Estimated by a model fitted to DFT

Task: estimate the estimated HSE06 result for V_C–Ge_C in cubic diamond (C).
Answer: binding energy Eb (> 0 is attractive) for Fermi level at the conduction band minimum 8.46 eV

Q: What does ML-estimated r2SCAN give for palladium diffusing interstitially in diamond-cubic Si (q=+1)?
A: The migration barrier is 0.23 eV.

Task: estimate the estimated HSE06 result for O_i–B_Al in wurtzite AlN.
Answer: binding energy Eb (> 0 is attractive) for neutral defects 0.98 eV

Task: estimate the estimated HSE06 result for Na_Ga–Ge_Ga in β-Ga2O3 (C2/m).
Answer: binding energy Eb (> 0 is attractive) for Ge_Ga• + Na_Ga× ⇌ (Ge_Ga-Na_Ga)• 0.31 eV

Task: estimate the estimated HSE06 result for V_O–V_O in B1 MgO.
Answer: binding energy Eb (> 0 is attractive) for V_O× + V_O• ⇌ (V_O-V_O)• 0.23 eV

Q: What does ML-HSE06 give for Ga on La's site next to Si on Al's site in rhombohedral LaAlO3 (R-3c) (remark: shallow levels aren't counted)?
A: The double donor level (+2/+1) above Ev is 0.12 eV.

Task: estimate the estimated r2SCAN result for arsenic diffusing interstitially in zinc-blende ZnS (q=-1).
Answer: migration barrier 0.84 eV

Q: What does ML-predicted HSE06 give for F_O–Be_Si in quartz (SiO2) (P3221)?
A: The binding energy Eb (> 0 is attractive) for neutral defects is 6.35 eV.

Q: What does estimated HSE06 give for V_Si-mediated Sn_Si diffusion in 4H-SiC (q=-1)?
A: The migration barrier is 4.09 eV.

Task: estimate the surrogate HSE06 result for Zn_Hf–Sc_Hf in monoclinic ordered Hf0.5Zr0.5O2 (Pc) (ordered arrangement of the alloy atoms).
Answer: binding energy Eb (> 0 is attractive) for Fermi level at the conduction band minimum -0.37 eV

Q: What does estimated HSE06 give for Na on Sn's site next to Zn on Sn's site in α-SnO (P4/nmm)?
A: The binding energy Eb (> 0 is attractive) for Na_Sn′ + Zn_Sn× ⇌ (Na_Sn-Zn_Sn)′ is 0.16 eV.

Task: estimate the ML-predicted HSE06 result for Re_Ga–P_N in hexagonal GaN (remark: shallow levels aren't counted).
Answer: double donor level (+2/+1) above Ev 1.59 eV

Task: estimate the ML-HSE06 result for Mn on Ga's site next to a vacancy of Ga in zinc-blende GaSb (F-43m).
Answer: binding energy Eb (> 0 is attractive) for Mn_Ga′ + V_Ga′ ⇌ (Mn_Ga-V_Ga)′′ 0.12 eV

Task: estimate the ML-HSE06 result for Ge on Al's site next to interstitial N in theta-Al2O3 (C2/m).
Answer: binding energy Eb (> 0 is attractive) for Ge_Al• + N_i• ⇌ (Ge_Al-N_i)•• -0.74 eV

Q: What does estimated HSE06 give for V_Hf–V_Hf in monoclinic HfO2?
A: The binding energy Eb (> 0 is attractive) for V_Hf′′ + V_Hf′ ⇌ (V_Hf-V_Hf)′′′ is 1.54 eV.

Q: What does surrogate HSE06 give for Mn_i–Si_F in fluorite CaF2?
A: The binding energy Eb (> 0 is attractive) for Si_F′′ + Mn_i× ⇌ (Si_F-Mn_i)′′ is 1.03 eV.

Task: estimate the ML-predicted HSE06 result for N_O–As_Zr in monoclinic ZrO2.
Answer: binding energy Eb (> 0 is attractive) for neutral defects 2.98 eV

Q: What does surrogate HSE06 give for Cd_Sn–Al_Sn in rutile SnO2?
A: The binding energy Eb (> 0 is attractive) for Al_Sn× + Cd_Sn• ⇌ (Al_Sn-Cd_Sn)• is 0.94 eV.

Task: estimate the estimated HSE06 result for Ni_i–Re_In in CuAu-type In0.5Ga0.5As (ordered arrangement of the alloy atoms).
Answer: binding energy Eb (> 0 is attractive) for neutral defects 0.32 eV

Q: What does ML-predicted HSE06 give for C_i–Hf_In in bixbyite In2O3?
A: The binding energy Eb (> 0 is attractive) for Hf_In• + C_i× ⇌ (Hf_In-C_i)• is 0.31 eV.

Q: What does ML-HSE06 give for H_i–Ta_In in zinc-blende InP (F-43m) (remark: shallow levels aren't counted)?
A: The transition level (+3/+1) above Ev is 0.41 eV.

Task: estimate the ML-estimated HSE06 result for gallium diffusing interstitially in cuprite Cu2O (q=+1).
Answer: migration barrier 0.44 eV

Task: estimate the estimated HSE06 result for Re_Zn–Ga_Zn in B4 ZnO.
Answer: binding energy Eb (> 0 is attractive) for Fermi level at the valence band maximum -1.35 eV

Task: estimate the ML-estimated r2SCAN result for platinum diffusing interstitially in zinc-blende ZnTe (q=+2).
Answer: migration barrier 0.94 eV